Estimated by a model fitted to DFT

surrogate r²SCAN+rVV10 gives the cubic Li3Sb(110)/cubic ErAuSn(110) interface an ideal work of separation of 1.79 J/m2.